According to ML-r²SCAN+rVV10 with HSE06 band edges, the BaF2(111)/BaSe3(101) heterointerface, lattice match 2 has a valence band offset ΔE_v (positive if lower in the substrate) of -4.23 eV.
According to ML-r²SCAN+rVV10 with HSE06 band edges, the CdZnTe2(001) [zincblende (100)]/InP(111)A heterointerface, lattice match 2 has a valence band offset ΔE_v (positive if lower in the substrate) of 0.23 eV.
At the ML-r²SCAN+rVV10 with HSE06 band edges level, the Gd2Sn2O7(110)/cubic CdSe(110) heterointerface (remark: 4f levels left out) shows a valence band offset ΔE_v (positive if lower in the substrate) of -1.49 eV.
At the ML-r²SCAN+rVV10 with HSE06 band edges level, F-43m CuBr(100) on P42/nmc HfO2(100), fit 3 shows a valence band offset ΔE_v (positive if lower in the substrate) of 3.11 eV.
According to ML-r²SCAN+rVV10 with HSE06 band edges, the CdCl2(0001)/CaO2(001) heterointerface has a valence band offset ΔE_v (positive if lower in the substrate) of -2.44 eV.
At the ML-r²SCAN+rVV10 with HSE06 band edges level, Cmc21 Si2N2O(100) on R-3m Sb2Te2Se(0001) shows a valence band offset ΔE_v (positive if lower in the substrate) of -3.41 eV.
According to ML-r²SCAN+rVV10 with HSE06 band edges, the SrTiN2(001)/Ca2SiO4(100) heterointerface has a valence band offset ΔE_v (positive if lower in the substrate) of 2.97 eV.
At the ML-r²SCAN+rVV10 with HSE06 band edges level, Pnma LaLuO3(100) on R-3m Bi2Te3(0001) shows a valence band offset ΔE_v (positive if lower in the substrate) of -1.36 eV.
According to ML-r²SCAN+rVV10 with HSE06 band edges, the BaPbO3(001)/GaAs(100) heterointerface, lattice match 2 has a valence band offset ΔE_v (positive if lower in the substrate) of -1.26 eV.
According to ML-r²SCAN+rVV10 with HSE06 band edges, Fm-3m Xe(110) on P212121 BaGeO3(001) has a valence band offset ΔE_v (positive if lower in the substrate) of -1.37 eV.
At the ML-r²SCAN+rVV10 with HSE06 band edges level, P-3m1 SrMg2N2(0001) on R-3m CuRhO2(01-12) shows a valence band offset ΔE_v (positive if lower in the substrate) of 0.15 eV.
At the ML-r²SCAN+rVV10 with HSE06 band edges level, the Ca2SiO4(110)/MgB4(001) heterointerface shows a valence band offset ΔE_v (positive if lower in the substrate) of -4.13 eV.